Surrogate-model predictions

AuCu3-type TmIn3(110) on bcc K(110)
functional: ML-predicted r²SCAN+rVV10
work of separation: 0.95 J/m²

cubic BaNbO3(100) on tetragonal AlInAs2(001) [zincblende (100)]
functional: ML-predicted r²SCAN+rVV10
remark: this method failed a lab check: work of separation
work of separation: 1.4 J/m²